# Values estimated by a neural network for known or invented materials (not first-principles results)

| Crystal | Space group | Method | Phonon-limited resistivity at 300 K [μΩ cm] |
|---|---|---|---|
| AgAuZr | #44 | ML-r²SCAN | 24 |
| BiMgSc2 | #123 | ML-r²SCAN | 35 |